# ML estimates for possibly hypothetical materials

LiWO3F (space group P21/m) was studied in ML-HSE06, where its predicted energy gap equals 5.25 eV. Within ML-r2SCAN, Sr2RhCu3Sn4 (space group P-4m2) is found to have a predicted energy gap of 0.00 eV. monolayer WSi2N4 on AuIn2(111) was studied in ML-r2SCAN+rVV10 with HSE06 band edges (remark: this method failed a lab check), where its Schottky barrier Φ_n equals 0.87 eV. Within ML-r2SCAN+rVV10 with HSE06 band edges, the zirconium diselenide (0001)/SrAgP(0001) interface is found to have a ΔE_v (ZrSe2 relative to SrAgP) of -0.78 eV. Y12Sn5S28 (space group P1) was studied in ML-r2SCAN, where its electronic part of the relative permittivity at the r²SCAN level equals 6.75. Within ML-r2SCAN+rVV10, Sr2SmGaTe4 (space group P2/m) (at 300 K) is found to have an isotopically pure κ_ph of 1.49 W m⁻¹ K⁻¹. BL AuSe was studied in ML-r2SCAN+rVV10 (remark: this method failed a lab check), where its work of adhesion (W_ad) equals 0.400 J m-2. Within ML-r2SCAN, the BaNiGe (100) surface (space group Pnma) is found to have a workfunction of 2.45 eV. Within ML-HSE06, Rb3CuO2 (space group P21/c) is found to have an ε_∞ of 2.97. Within ML-r2SCAN, the Na3Li2Ac5O10 (01-12) surface (space group R-3m) is found to have an ionization energy of 3.73 eV. Within ML-r2SCAN, the (110) surface of Li2Mg11Zn4Ge2Te18 (space group C222) is found to have a surface formation energy of 0.30 J m-2. Sc10ZnIn3Ga2Au24 (space group R-3) was studied in ML-r2SCAN, where its elastic shear modulus equals 30.5 GPa. amorphous Hf–Al–Ba–O (17.1 at.% Hf, 10.9 at.% Al, 10.9 at.% Ba and 61.2 at.% O) was studied in ML-r2SCAN+rVV10 (remark: a learned potential made the glass), where its material density equals 6.46 g/cm^3. gold(111)/gallium arsenide (100), fit 2 was studied in ML-r2SCAN+rVV10 (remark: this method failed a lab check), where its ideal work of separation (W_sep) equals 1.62 J m-2. Within ML-r2SCAN, MgBe2Zn3Ge6Sb12 (space group I-42m) (remark: without LO-TO splitting) is found to have a top zone-centre optical mode of 445 cm⁻¹. Within ML-r2SCAN+rVV10, CuAu(101)/gallium oxide (0001) (corundum structure) (remark: this method failed a lab check) is found to have a separation work of 1.16 J m-2.